Neural-network predictions

ML-DFT-r2SCAN run on Cu14NGa (P4/mmm) finished: ħω_p,min = 5.2 eV
ML-DFT-r2SCAN run on Fe₄RhPt₄B (P1, #1) finished: ħω_p,min = 3.5 eV
ML-DFT-r2SCAN run on YScCu₄ (P4/mmm, #123) finished: ħω_p,min = 3.7 eV
ML-DFT-r2SCAN run on La₆Mg₈CuRh₇ (Immm, #71) finished: ħω_p,min = 2.3 eV
ML-DFT-r2SCAN run on Mn10ZnIn6 (P-31m) finished: ħω_p,min = 2.5 eV
ML-DFT-r2SCAN run on CaPdRh₁₁ (C2/m, #12) finished: ħω_p,min = 3.5 eV
ML-DFT-r2SCAN run on Pd₆AuBi₂ (C2/m, #12) finished: ħω_p,min = 3.8 eV
ML-r²SCAN+rVV10 run on Y₂Bi (I4/mmm, #139) finished: ħω_p,min = 2.2 eV